At the ML-r²SCAN level, ThGaSi$_2$ in I4/mmm shows an estimated band gap of 0.00 eV.

At the ML-r²SCAN level, CaMo$_2$O$_5$ in Cc shows an estimated band gap of 0.13 eV.

At the ML-r²SCAN level, Sc7AlNi6Ir8 in R3m shows an estimated band gap of 0.00 eV.

According to ML-r²SCAN, KNaAg in I4mm has an estimated band gap of 0.00 eV.

According to ML-r²SCAN, TbNiGe$_3$ in Cmmm (remark: 4f levels left out) has an estimated band gap of 0.00 eV.

At the ML-r²SCAN level, ZrZn$_{11}$In$_2$Cu$_2$ in Fmmm shows an estimated band gap of 0.00 eV.

According to ML-r²SCAN, Ni$_4$Pt$_4$Cu in I4/mmm has an estimated band gap of 0.00 eV.

At the ML-r²SCAN level, NbIn$_{12}$PPd$_{19}$ in R$\bar{3}$m shows an estimated band gap of 0.00 eV.

According to ML-r²SCAN, Be$_3$AlTi$_4$N$_7$ in P3m1 has an estimated band gap of 0.00 eV.

According to ML-r²SCAN, Mn$_3$AlZn$_8$Co$_9$Ag$_2$ in C2/m has an estimated band gap of 0.00 eV.

According to ML-GGA-PBEsol, La$_5$Sn$_4$Ge$_3$Te$_6$ in Cmmm has an estimated band gap of 0.00 eV.

At the ML-r²SCAN level, Sr$_2$AlNbO$_6$ in P$\bar{1}$ shows an estimated band gap of 3.54 eV.